{"formula": "Mg2VIr4Ru3", "sg": "Pc", "xc": "ML-r2SCAN", "formation enthalpy [eV/atom]": -0.27}
{"formula": "C16H16IF3O2", "sg": "P21", "xc": "ML-r²SCAN+rVV10", "formation enthalpy [eV/atom]": -0.28}
{"formula": "CaPt2", "sg": "P6/mmm", "xc": "ML-r²SCAN+rVV10", "formation enthalpy [eV/atom]": -0.86}
{"formula": "Sm2C2Se", "sg": "I4/mmm", "xc": "ML-r2SCAN", "formation enthalpy [eV/atom]": -1.07}
{"formula": "AlN4Y3", "sg": "R-3m", "xc": "ML-r2SCAN", "formation enthalpy [eV/atom]": -1.64}
{"formula": "Hf5Sc12TiAgN16", "sg": "P21", "xc": "ML-PBEsol", "formation enthalpy [eV/atom]": -1.92}
{"formula": "GaH2In7Nb10V14", "sg": "Pmmm", "xc": "ML-r2SCAN", "formation enthalpy [eV/atom]": -0.11}
{"formula": "Bi6Cl6I2Na2O8Th", "sg": "I4/mmm", "xc": "ML-HSE06+D3", "formation enthalpy [eV/atom]": -1.68}